Output of a DFT surrogate for materials that may not exist (not simulated directly).

Co2CuBaO5 (space group C2) by ML-r²SCAN+U+rVV10 → formation energy -1.52 eV/atom
In2La3Ca3 (space group R-3m) by ML-DFT-r2SCAN → formation energy -0.34 eV/atom
Si31N48 (space group C2) by ML-DFT-r2SCAN → formation energy -1.04 eV/atom
Ca3LaTe4 (space group Cmmm) by ML-r²SCAN+rVV10 → formation energy -1.88 eV/atom
Sc13Pd2 (space group I4/m) by ML-DFT-r2SCAN → formation energy -0.18 eV/atom
La2Ni4GaP3 (space group P-4m2) by ML-DFT-r2SCAN → formation energy -0.97 eV/atom
FeHf(BO3)2 (space group P2/c) by ML-r²SCAN+U → formation energy -2.82 eV/atom
Gd2SSiO8 (space group I-4m2) by ML-DFT-r2SCAN → formation energy -2.95 eV/atom